- Y<sub>5</sub>B<sub>2</sub>S<sub>2</sub> (space group Imma): ML-r²SCAN E<sub>f</sub> -1.16 eV atom⁻¹
- C<sub>4</sub>H<sub>12</sub>N<sub>10</sub>O<sub>8</sub> (space group P-1): ML-r2SCAN+rVV10 E<sub>f</sub> -0.29 eV atom⁻¹